These calculated values have been blurred a little, so none is exact

β-Si3N4 in P63/m, O on N's site next to interstitial O | approximate HSE06 | transition level below conduction band (-1/-3): -0.56 eV
monoclinic HfO2 in P21/c, Nb on Hf's site next to a vacancy of Hf | approximate HSE06 (remark: the host may rearrange around Nb_Hf–v_Hf(+1); Nb_Hf–v_Hf can rearrange into a lower defect) | transition level below conduction band (+1/-3): 3.87 eV
ordered Hf<sub>0.5</sub>Zr<sub>0.5</sub>O<sub>2</sub> in Pc, #7, lanthanum-for-hafnium substitution next to a silicon-for-hafnium substitution (La<sub>Hf</sub>–Si<sub>Hf</sub>), ordered alloy | approximate HSE06 (remark: the host may rearrange around La_Hf–Si_Hf(+1)) | transition level below conduction band (+1/0): 5.22 eV